crystal & functional & remark & zero-frequency dielectric constant \\
\hline
amorphous Sb66Ta27Ti7 oxide & ML-DFT-r2SCAN & a learned potential made the glass & 17.4 \\